AgYBaSe3 [Cmcm, No. 63], La_Ba, at the allowed chemical potentials that minimize its formation energy by ML-r2SCAN+rVV10 with HSE06 band edges (remark: further charges may be stable) → formation energy with the Fermi level at midgap 0.6 eV
cubic Ir(100)/tetragonal MgGeAs2(110) interface by ML-r2SCAN+rVV10 (remark: this method failed a lab check) → W_sep 3.6 J/m2
K2LaNb2O7Cl [P4/mmm] by ML-DFT-r2SCAN → m_h 2.6 m0
Sm3Ni4Ge4 [Immm], (121) surface by ML-DFT-r2SCAN → meta-GGA (r2SCAN) adsorption energy for *F -2.0 eV
hexagonal YGa2(10-11) on a tetragonal LaSF(001) substrate by ML-r2SCAN+rVV10 with HSE06 band edges (remark: this method failed a lab check) → Φ_Bn -0.3 eV
ZnHgSeS [P3m1, No. 156], (11-20) surface by ML-DFT-r2SCAN → IP 5.7 eV
amorphous SiO2/HfO2 with an oxide layer of 75% P and 25% Ba by ML-DFT-r2SCAN (remark: a learned potential made the glass; this method failed a lab check; the HfO2 is largely crystalline) → change in threshold voltage -0.75 V
rutile-structured ZnF2(100)/CuAu(101) interface by ML-r2SCAN+rVV10 with HSE06 band edges → Φ_Bn 1.4 eV